Please note that all values here are machine-learned estimates of the indicated method's results, not actual calculations or measurements. Some random noise has been added.

Next is the Auᵢ-Coᵢ complex in ordered Hf₀.₅Zr₀.₅O₂ (Pc, No. 7, an ordered alloy), where estimated DFT-HSE06 puts the pairing energy (neutral defects, isolated defects minus complex) at 2.97 eV.
Turning to B on a host lattice site at the junction of a-ErLaO₃ and Si (100) (remark: an idealized interface; a learned potential made the glass), the estimated DFT-r2SCAN dopant segregation energy (positive if the dopant prefers the semiconductor interior to every interface site) amounts to -0.03 eV.
[estimated DFT-HSE06] The binding energy of the added interstitial for the Ti interstitial held at the SbV complex in diamond cubic Si (Fd$\bar{3}$m, no. 227) (remark: all defects neutral) is 2.46 eV.
For vanadium on Si's site next to interstitial Zn in zinc-blende SiGe (F-43m, an ordered alloy), the pairing energy for neutral pair from neutral constituents (isolated defects minus complex) at the estimated DFT-HSE06 level of theory is 2.66 eV.
[estimated DFT-HSE06] The binding energy (positive if they attract) (between neutral defects) for the complex formed by Cd at the Sn position and a missing O atom in cassiterite (O₂Sn) is about 3.9 eV.
Next is an interface holding H at 2/3 monolayer coverage between Ni (111) and LaInO₃ (100) (remark: not checked against measurements), where estimated DFT-r2SCAN puts the relaxed work of separation (impurity left on the energetically preferred surface) at 0.81 J/m2.
We consider the Co-B pair (Co_Al–Bᵢ) in B3 AlAs, for which the estimated DFT-HSE06 binding energy (positive if they attract) (between neutral defects) is 2.7 eV.
Here the best-site segregation energy for Ni₃Sb on Si (111) with one Zn atom in an interstitial position at the interface (remark: an idealized interface) is given by estimated DFT-r2SCAN as about -2.5 eV.
In the case of the Sb<sub>Sc</sub>-Bi<sub>Sc</sub> associate in cubic Sc<sub>2</sub>O<sub>3</sub> (Ia-3), the binding energy (positive if they attract) (between neutral defects) from estimated DFT-HSE06 is 0.9 eV.
We consider the Ta_{i}–Nb_{i} complex in zinc-blende SiGe (No. 216, compositionally ordered alloy), for which the estimated DFT-HSE06 binding energy (positive if they attract) (between neutral defects) is 0.74 eV.
